At the ML-r2SCAN level, a-HfSiO4 with a crystalline CuNb metal gate (remark: a learned potential made the glass) shows a work per unit area to separate the interface without relaxation of 2.0 J/m2.